Estimates for ideal, clean interfaces

| formula | method | remark | work of interfacial separation [J m-2] |
|---|---|---|---|
| Fm-3m VH2(111) on Fd-3m LuIr2(110) | ML-estimated r2SCAN+rVV10 | - | 3.41 |
| film of hexagonal VP (10-10) on tetragonal Nd2O2Te (103) | ML-estimated r2SCAN+rVV10 | this method failed a lab check: work of separation | 0.74 |